Machine-learning estimates, not calculations

- alpha-quartz SiO2 (P3221), Y on Si's site next to interstitial F: ML-HSE06 binding energy of the complex (positive = bound) for p-type limit, E_F = E_v 0.94 eV
- HfZrO4 (Pc), interstitial Cr next to interstitial O, an ordered alloy: surrogate HSE06 binding energy of the complex (positive = bound) for Crᵢ⁺ + Oᵢ²⁻ ⇌ (Crᵢ-Oᵢ)⁻ 0.78 eV
- 3C-SiC (F-43m), Br on Si's site next to a vacancy of Si: ML-estimated HSE06 binding energy of the complex (positive = bound) for Br_Si⁺ + V_Si⁻ ⇌ (Br_Si-V_Si)⁰ 1.65 eV
- CaF2 (Fm-3m), Te on F's site next to interstitial H: estimated HSE06 binding energy of the complex (positive = bound) for Te_F⁺ + Hᵢ⁺ ⇌ (Te_F-Hᵢ)²⁺ 0.52 eV